Predictions of a model fitted to DFT for real and hypothetical materials:

Calculations on cubic ZnZrF6(100) in Fm-3m with ML-DFT-r2SCAN yield an ionization energy of 9.97 eV.